Estimates for ideal, clean interfaces

With ML-predicted r²SCAN+rVV10, we obtain for AgMg(110) on Ni2Si(101) (Co2Si structure) (remark: this method has passed no lab check, and failed one on pairs that react) a work of separation W_sep of 2.58 J/m².